We used a machine-learned model to estimate what the named method would give for every value below; these are not calculations or measurements. Some random noise has been added.

Q: What is the surrogate HSE06 pair dissociation energy (energy needed to split the neutral pair into isolated neutral defects) for the Zr_Ge substitutional defect and Mg at a site normally held by Ge side by side in rutile GeO2? A: about 0.38 eV.
The surrogate HSE06 functional places the binding energy for interstitial Sc immediately neighbouring a single C interstitial in C (Fd-3m) (remark: all defects neutral) at about 4.7 eV.
We report the surrogate HSE06 cumulative binding energy for the vacancy-dopant cluster SeTe2V in Ge (Fd-3m) (remark: all defects neutral) as 6.8 eV.
In surrogate HSE06, the binding energy associated with the first-neighbour pair formed by one C atom in place of a host Si atom and the Pt_i defect in Si2N2O (remark: all defects neutral) is about 2.0 eV.
The trap binding energy (last interstitial only, all species neutral, positive if trapped) that surrogate HSE06 assigns to the complex formed when S at an interstitial site joins the vacancy-dopant cluster Be2V in silicon is 6.3 eV.
The surrogate HSE06 number for the binding energy (drop in energy from two distant neutral defects to one neutral pair) of the Cr_Ga substitutional defect and B at an interstitial site side by side in GaSb is 2.02 eV.
The binding energy (energy released when two neutral defects form a neutral pair) obtained with surrogate HSE06 for the nearest-neighbour pair of F occupying one Ge site and an extra Ni atom between lattice sites in SiGe, ordered as zinc blende (the real alloy is random) is 2.5 eV.
Entry for interstitial Fe next to Ru on the Si sublattice in silicon (remark: all defects neutral): surrogate HSE06 pair binding energy = 1.9 eV.
Q: What is the surrogate r2SCAN+rVV10 interfacial work of separation for the interface between Ru(0001) and La2SiO5(-101) (X1 oxyorthosilicate structure) containing 1.2e15 S atoms per square centimetre (remark: this method failed a lab check: a work of adhesion's change between two substrates)? A: about 0.54 J/m².
With surrogate HSE06, the neutral complex binding energy for Nb on the Ce sublattice and Si at a site normally held by O on neighbouring sites in CeO2 is 3.1 eV.
Surrogate r2SCAN | the Ag(111)/Ni2B(112) (CuAl2 structure) junction incorporating 2.8 atoms of N per square nanometre (remark: not checked against measurements) | relaxed work of separation | 1.6 J/m2
For an interface between Cr3Si (A15) and SiGe(001) containing interstitial S (remark: an idealized interface), we find the surrogate r2SCAN dopant segregation energy (best interface site relative to the semiconductor interior, negative if the interface is preferred) to be -1.6 eV.
Estimated relaxed work of separation (impurity left on the energetically preferred surface) for the Re(0001)/rutile-type SnO2(101) boundary decorated with 1.3e15 N atoms per square centimetre (remark: not checked against measurements) (surrogate r2SCAN): about 0.7 J/m².
For a pair of adjacent defects in germanium comprising Ag on the Ge sublattice and a substitutional vanadium atom, the binding energy (separated minus paired, all defects neutral) expected from surrogate HSE06 is 0.9 eV.
What does surrogate HSE06 give for the binding energy (cost of moving the two defects far apart, all species neutral) of Se substituting for S and one Zn atom adsorbed on the sheet on neighbouring sites in monolayer WS2? 0.5 eV.
When 4H-SiC with one O atom in place of a host C atom sitting right next to the N_i defect (remark: all defects neutral) is treated with surrogate HSE06, the defect-defect binding energy is 3.8 eV.
